Surrogate-model predictions

cubic LaMg(110) grown on cubic BeTe(110) | surrogate r2SCAN+rVV10 (remark: this method failed a lab check: work of separation) | work per unit area to separate the interface into two free surfaces: 1.31 J m⁻²
Pnma CaSnO3(010) on Pnma SrHfO3(101) | surrogate r2SCAN+rVV10 | work per unit area to separate the interface into two free surfaces: 3.17 J m⁻²